# Surrogate-model predictions (not first-principles results)

[ML-r2SCAN+rVV10] Ir(111)–1L-phosphorene interface: energy per unit area to separate the interface into unrelaxed slabs = 3.4 J m⁻²
[ML-r2SCAN+rVV10] Cd(0001)–1L-Sb2Te3 interface: energy per unit area to separate the interface into unrelaxed slabs = 0.5 J m⁻²
[ML-r2SCAN+rVV10] TiTe2–1L-PtSe2 interface: energy per unit area to separate the interface into unrelaxed slabs = 0.3 J m⁻²
[ML-r2SCAN+rVV10] NiSi2(111)–1L-MoSe2 interface: energy per unit area to separate the interface into unrelaxed slabs = 0.4 J m⁻²